melt-quenched amorphous Ti-Nb-Ba-O (cation ratio Ti:Nb:Ba = 43:32:25) by ML-r2SCAN (remark: a learned potential made the glass) -> static dielectric constant 21.3
melt-quenched amorphous arsenic-antimony-selenium (10 at.% As, 4 at.% Sb and 86 at.% Se) by ML-r2SCAN (remark: a learned potential made the glass) -> static dielectric constant 10.1
melt-quenched amorphous Ta-Ge-O (cation ratio Ta:Ge = 56:44) by ML-r2SCAN (remark: a learned potential made the glass) -> static dielectric constant 12.1
melt-quenched amorphous Si0.153B0.556C0.292:H (28 at.% H, mass density 1.914 g cm⁻³) by ML-r2SCAN (remark: a learned potential made the glass) -> static dielectric constant 8.9